## Co4Ag3Ba (P4/mmm, tetragonal)
ML-r²SCAN results
66 component of the elastic stiffness tensor in Voigt notation: 24.1 GPa

## NbAsSe (Immm, orthorhombic)
ML-r²SCAN results
66 component of the elastic stiffness tensor in Voigt notation: 68.9 GPa